Estimates for ideal, clean interfaces

{"compound": "film of LuMg(100) on V3Sn(100)", "method": "ML-estimated r2SCAN+rVV10", "separation work [J m⁻²]": 3.2}
{"compound": "film of In(001) on Hf(10-10)", "method": "ML-estimated r2SCAN+rVV10", "separation work [J m⁻²]": 2.54}
{"compound": "film of V3B2(110) on tetragonal BaTiO3(210)", "method": "ML-estimated r2SCAN+rVV10", "remark": "this method failed a lab check: work of separation", "separation work [J m⁻²]": 2.73}
{"compound": "film of Cu2GeTe3(101) on PbF2(111)", "method": "ML-estimated r2SCAN+rVV10", "remark": "this method failed a lab check: work of separation", "separation work [J m⁻²]": 0.5}
{"compound": "P4/mmm TiAl(101) on I41md NbAs(001)", "method": "ML-estimated r2SCAN+rVV10", "separation work [J m⁻²]": 4.09}
{"compound": "film of ZrGe(010) on Ta3AlC2(0001)", "method": "ML-estimated r2SCAN+rVV10", "separation work [J m⁻²]": 3.75}
{"compound": "Pnma IrSi(011) on P63/mmc LaSeF(0001)", "method": "ML-estimated r2SCAN+rVV10", "remark": "this method failed a lab check: work of separation", "separation work [J m⁻²]": 0.96}
{"compound": "film of NdNbO4(010) on hexagonal MoTe2(0001)", "method": "ML-estimated r2SCAN+rVV10", "separation work [J m⁻²]": 0.3}
{"compound": "film of PbS(100) on Te(10-10)", "method": "ML-estimated r2SCAN+rVV10", "separation work [J m⁻²]": 0.33}
{"compound": "P6/mmm YGa2(10-11) on Pm-3m VTc(110)", "method": "ML-estimated r2SCAN+rVV10", "separation work [J m⁻²]": 3.36}
{"compound": "film of Ta4N5(001) on KI(110)", "method": "ML-estimated r2SCAN+rVV10", "remark": "this method failed a lab check: work of separation", "separation work [J m⁻²]": 0.55}
{"compound": "P63/mmc Dy(10-10) on Fm-3m RbF(100)", "method": "ML-estimated r2SCAN+rVV10", "remark": "this method failed a lab check: work of separation", "separation work [J m⁻²]": 0.56}
{"compound": "interface between La(001) and TiSi(110) (FeB structure)", "method": "ML-estimated r2SCAN+rVV10", "remark": "this method has passed no lab check, and failed one on pairs that react", "ideal work of separation (W_sep) [J m⁻²]": 2.33}
{"compound": "Pm-3m VIr3(111) on Fm-3m Ag(100)", "method": "ML-estimated r2SCAN+rVV10", "separation work [J m⁻²]": 2.95}
{"compound": "film of Hf2S(10-12) on fcc Co(100)", "method": "ML-estimated r2SCAN+rVV10", "separation work [J m⁻²]": 3.73}
{"compound": "film of TaC(100) on MnF2(100)", "method": "ML-estimated r2SCAN+rVV10", "remark": "this method failed a lab check: work of separation", "separation work [J m⁻²]": 1.2}